Estimates, from a fitted model

# ML-estimated volume per atom [Å³/atom]; ML-estimated thermal expansion coefficient [10⁻⁶/K]; ML-estimated total thermal conductivity [W/(m K)]
NiH8SeO8 = 9.00, 24.3, 1.71
Ag2K4TeO6 (P21/c) = 18.28, 23.1, 1.06
Ba3BrF5 = 20.8, 24.4, 2.13
NdCsSiSe4 = 30.8, 19.1, 0.72
ErZnAgTe3 = 28.1, 13.2, 0.74
Ag2BaSiSe4 = 25.8, 14.6, 0.469
KCs2As7 = 34.7, 31.4, 0.68
BiFeCd2S5 = 22.6, 10.4, 1.05
NiBa = 28.6, 18.3, 3.31
Ga2SrAs4O14 = 12.81, 7.2, 3.20
GaSb4Se8 (F-43m) = 27.1, 16.4, 0.59
Ba2BrOF (Cmme) = 24.6, 21.0, 1.21
NaC5H5SeN6 = 12.39, 28.2, 1.46
FeKCs2C6O6 = 18.07, 17.9, 1.73
Ba3Dy4Hg2O11 = 16.06, 10.4, 1.25
NaClO7H6 = 9.88, 36.9, 1.17